Learned estimates of DFT results for known or invented materials (not first-principles results)

ML-DFT (r2SCAN) run on Mg3PdPt2 [Cmmm] finished: transverse sound speed = 2.40 km/s
ML-DFT (r2SCAN) run on Al3Cu5Fe6Sm3 [C2/m] finished: transverse sound speed = 2.45 km/s
ML-DFT (r2SCAN) run on In4La4Sn3Zn [P2/m] finished: transverse sound speed = 2.04 km/s
ML-DFT (r2SCAN) run on La7Pd5Pt2Y6 [Pmc2_1] finished: transverse sound speed = 1.51 km/s
ML-DFT (r2SCAN) run on ScP (scandium phosphide) [Fm-3m] finished: transverse sound speed = 4.62 km/s
ML-DFT (r2SCAN) run on Au6Pt3Ti2Zr [Fmm2] finished: transverse sound speed = 1.81 km/s
ML-r²SCAN+rVV10 run on AlPSe4 [I-4] finished: transverse sound speed = 1.97 km/s
ML-DFT (r2SCAN) run on SrScRe2PtO10 [Imm2] finished: transverse sound speed = 2.94 km/s
ML-r²SCAN+rVV10 run on Br2Cs4FH [P2/m] finished: transverse sound speed = 1.32 km/s
ML-DFT (r2SCAN) run on BiCo2Mg5Pt4Zr [P4/mmm] finished: transverse sound speed = 2.10 km/s
ML-DFT (r2SCAN) run on Cu2Ge2Sn [C2/m] finished: transverse sound speed = 2.08 km/s
ML-DFT (r2SCAN) run on Al2Ga2Na3 [Immm] finished: transverse sound speed = 2.65 km/s
ML-DFT (r2SCAN) run on Hf4MgGa12 [Im-3m] finished: transverse sound speed = 2.02 km/s
ML-DFT (r2SCAN) run on MgAlON [Pca21] finished: transverse sound speed = 5.28 km/s
ML-DFT (r2SCAN) run on Sm2Cu2In [P4/mbm] finished: transverse sound speed = 1.85 km/s
ML-DFT (r2SCAN) run on KNaO3Si [Pna2_1] finished: transverse sound speed = 3.35 km/s